# Machine-learning estimates for real and hypothetical materials

Task: estimate the ML-DFT-HSE06 result for LiBTeSe (space group Cc).
Answer: predicted smallest same-k valence-to-conduction gap with SOC 2.4 eV